Estimated by a model fitted to DFT

{"formula": "orthorhombic Y₄C₅(110)/β′-NbRu(110)", "xc": "ML-r²SCAN+rVV10", "work of separation [J/m^2]": 3.1}